Machine-learning estimates, not calculations

Within ML-predicted r2SCAN+rVV10, Pmn21 WTe2(001) on Pnma ThS2(001) (remark: this method failed a lab check: work of separation) is found to have a work of separation (WoS) of 0.4 J m-2.
Within ML-predicted r2SCAN+rVV10, cubic Xe (111) on cubic MnO (100) is found to have a work of separation (WoS) of 0.3 J m-2.
Within ML-predicted r2SCAN+rVV10, La2O3 (0001) with a Re (0001) overlayer (remark: this method failed a lab check: a work of adhesion's change between two substrates) is found to have an interfacial cleavage energy of 1.41 J m-2.
marcasite-type NiSb2 (010) on cubic LaZn (110) was studied in ML-predicted r2SCAN+rVV10, where its work of separation (WoS) equals 2.27 J m-2.
cubic MgAu (110) on monoclinic Pt5Se4 (001) was studied in ML-predicted r2SCAN+rVV10, where its work of separation (WoS) equals 1.77 J m-2.
tetragonal TiSb2 (110) on tetragonal Bi2O2Se (112) was studied in ML-predicted r2SCAN+rVV10 (remark: this method failed a lab check: work of separation), where its work of separation (WoS) equals 0.94 J m-2.
Within ML-predicted r2SCAN+rVV10, B2 TiTc (100) on orthorhombic TiSi (110) is found to have a work of separation (WoS) of 4.86 J m-2.
Within ML-predicted r2SCAN+rVV10, Fddd TiGe2(111) on P4/mmm BaNb4O6(100) is found to have a work of separation (WoS) of 2.33 J m-2.
Within ML-predicted r2SCAN+rVV10, fcc Pd (110) on β-YSF (10-10) (remark: this method failed a lab check: work of separation) is found to have a work of separation (WoS) of 1.56 J m-2.
Within ML-predicted r2SCAN+rVV10, baddeleyite-type ZrO2 (111) with a La (001) overlayer (remark: this method failed a lab check: a work of adhesion's change between two substrates) is found to have an interfacial cleavage energy of 1.42 J m-2.
bcc W (100) on cubic RuSi (100) was studied in ML-predicted r2SCAN+rVV10 (remark: this method failed a lab check: work of separation), where its work of separation (WoS) equals 4.93 J m-2.
MgB-terminated MgB2 (10−14) with an Y (0001) overlayer was studied in ML-predicted r2SCAN+rVV10 (remark: this method has passed no lab check, and failed one on pairs that react), where its interfacial cleavage energy equals 2.87 J m-2.
Within ML-predicted r2SCAN+rVV10, cubic Ba3SnO (100) on trigonal MgAl2C2 (0001) (remark: this method failed a lab check: work of separation) is found to have a work of separation (WoS) of 0.93 J m-2.
fcc Pd (111) on tetragonal Mo5Ge3 (110) was studied in ML-predicted r2SCAN+rVV10, where its work of separation (WoS) equals 4.44 J m-2.
C2/m Ni3Sn4(100) on I-42d AgGaS2(101) was studied in ML-predicted r2SCAN+rVV10 (remark: this method failed a lab check: work of separation), where its work of separation (WoS) equals 1.71 J m-2.
Within ML-predicted r2SCAN+rVV10, Fm-3m Ir(111) on I4/mmm Ca4P2O(101) (remark: this method failed a lab check: work of separation) is found to have a work of separation (WoS) of 2.28 J m-2.
Within ML-predicted r2SCAN+rVV10, anti-Ruddlesden-Popper Ca4P2O (001) on cubic SnTe (100) is found to have a work of separation (WoS) of 1.03 J m-2.
tetragonal NbP (101) on cubic LuMg (100) was studied in ML-predicted r2SCAN+rVV10, where its work of separation (WoS) equals 3.69 J m-2.
cubic VN (100) on cubic SrO (100) was studied in ML-predicted r2SCAN+rVV10 (remark: this method failed a lab check: work of separation), where its work of separation (WoS) equals 0.75 J m-2.
hexagonal NdGa2 (0001) on tetragonal TiGa3 (001) was studied in ML-predicted r2SCAN+rVV10, where its work of separation (WoS) equals 2.63 J m-2.
tetragonal TiAl3 (001) on pyrite-type CuS2 (100) was studied in ML-predicted r2SCAN+rVV10, where its work of separation (WoS) equals 3.14 J m-2.
Within ML-predicted r2SCAN+rVV10, Pm-3m YPt3(111) on P2/c ZnWO4(110) (remark: this method failed a lab check: work of separation) is found to have a work of separation (WoS) of 1.73 J m-2.
Within ML-predicted r2SCAN+rVV10, Im-3m Li(100) on P42/mnm RuO2(110) is found to have a work of separation (WoS) of 3.5 J m-2.
Within ML-predicted r2SCAN+rVV10, CsCl-type NdHg (110) on tetragonal TiGa3 (112) is found to have a work of separation (WoS) of 2.08 J m-2.